Crystal, Symmetry, Theory, Remark, Result
CaMnCrO4, Pc, ML-r2SCAN+U, -, Young's modulus 223 GPa
Pm-3n Mo3Si(100) on I4/mmm MoSi2(110), -, ML-r2SCAN+rVV10, -, contact potential difference (CPD) -0.07 eV
HoRuAs, #139, ML-r²SCAN, -, smallest eigenvalue of the unscreened plasma frequency tensor 2.07 eV
C7H7Cl2N, #14, ML-r2SCAN+rVV10, -, hole DOS mass mdh 8.1 m_e
CsTeF5, #62, ML-r2SCAN shifted to the HSE06 gap, -, direct absorption edge (α = 1 μm⁻¹) 6.80 eV
"hexagonal TaB2 (10-12) contact to cubic ZnS (111)B, coincidence cell 4", -, ML-r2SCAN+rVV10 with HSE06 band edges, this method failed a lab check, Schottky barrier Φp 2.11 eV
YCd2BiSb2O2, P4/nmm, ML-r²SCAN, -, N(EF) 0.087 per eV per atom
TiZr6Al5, Immm, ML-r²SCAN, -, solar-weighted absorptance of an optically thick sample 41.8 %